Machine-learning estimates, not calculations

orthorhombic SrSnO3(101) on a defect chalcopyrite ZnIn2Se4(100) substrate was studied in ML-estimated r2SCAN+rVV10, where its work of separation equals 0.39 J/m². Within ML-estimated r2SCAN+rVV10, Pd(111) bonded to orthorhombic perovskite-type LaGaO3(100) (remark: this method failed a lab check: a work of adhesion's change between two substrates) is found to have a work of separation of 1.42 J/m². Mo(110) bonded to rutile-type ZnF2(100) was studied in ML-estimated r2SCAN+rVV10 (remark: this method has passed no lab check, and failed one on pairs that react), where its work of separation equals 1.66 J/m². I4/mcm Hf2Si(001) on Fm-3m YSe(100) was studied in ML-estimated r2SCAN+rVV10, where its work of separation equals 1.93 J/m². Pbcn W2C(111) on P63/mmc Hf(10-10) was studied in ML-estimated r2SCAN+rVV10, where its work of separation equals 4.99 J/m². Within ML-estimated r2SCAN+rVV10, tetragonal Ti3Ge(110) on a face-centered cubic Ag(110) substrate is found to have a work of separation of 2.3 J/m². Within ML-estimated r2SCAN+rVV10, Fm-3m TiC(100) on P4132 Ta3Al2C(100) is found to have a work of separation of 3.52 J/m². hexagonal ZrNi3(10-10) on a cubic YB12(100) substrate was studied in ML-estimated r2SCAN+rVV10, where its work of separation equals 4.51 J/m².